Machine-learning estimates, not calculations

We ran surrogate HSE06 on Cu on Ga's site next to a vacancy of Ga in beta-Ga2O3 (C2/m) (remark: shallow levels aren't counted) and found that its donor level (+1/0) above Ev is 1.59 eV. When the complex formed by Re at the Hf position and the O vacancy (ReHf–VO) in monoclinic HfO₂ is calculated with ML-HSE06, the binding energy ((Re_Hf-V_O)′ from Re_Hf′ + V_O×, positive means attraction) is 1.32 eV. We ran ML-HSE06 on B on Si's site next to interstitial Li in diamond cubic Si (Fd-3m) and found that its binding energy (neutral pair from neutral constituents, positive means attraction) is 1.48 eV. We ran ML-estimated HSE06 on the complex formed by Li at the Si position and interstitial C (Li_Si–Cᵢ) in zircon (ZrSiO₄) (remark: shallow levels aren't counted) and found that its triple donor level (+3/+2) above Ev is 1.64 eV. We ran ML-HSE06 on the complex formed by Ca at the Zr position and the Zr vacancy (CaZr–VZr) in m-ZrO₂ (remark: shallow levels aren't counted) and found that its transition level (-4/-6) above Ev is 2.67 eV. When the complex formed by K at the Ga position and the Sb vacancy (KGa–VSb) in zinc-blende GaSb (F-43m) is calculated with ML-predicted HSE06, the binding energy (neutral pair from neutral constituents, positive means attraction) is 1.89 eV. We ran ML-HSE06 on C on O's site next to F on O's site in θ-Al2O3 (C2/m) (remark: shallow levels aren't counted) and found that its acceptor level (0/-1) above Ev is 4.09 eV. We ran ML-HSE06 on the complex formed by K at the In position and interstitial H (K_In–Hᵢ) in zinc-blende InP and found that its binding energy ((K_In-Hᵢ)• from K_In× + Hᵢ•, positive means attraction) is 0.93 eV. When the complex formed by Sc at the Ca position and a native F interstitial (Sc_Ca–Fᵢ) in CaF₂ (Fm-3m) is calculated with ML-predicted HSE06, the binding energy (neutral pair from neutral constituents, positive means attraction) is 6.86 eV. When the complex formed by S on a lattice site and W on a lattice site (SC–WC) in C (Fd-3m) is calculated with ML-HSE06 (remark: shallow levels aren't counted), the double acceptor level (-1/-2) above Ev is 4.99 eV. When the complex formed by Ba at the Ti position and Ga at the Ti position (BaTi–GaTi) in anatase (TiO₂) is calculated with surrogate HSE06 (remark: shallow levels aren't counted), the acceptor level (0/-1) above Ev is 1.05 eV. When the complex formed by Li at the Be position and the Be vacancy (LiBe–VBe) in wurtzite BeO (P6₃mc) is calculated with ML-predicted HSE06 (remark: shallow levels aren't counted), the acceptor level (0/-1) above Ev is 1.71 eV.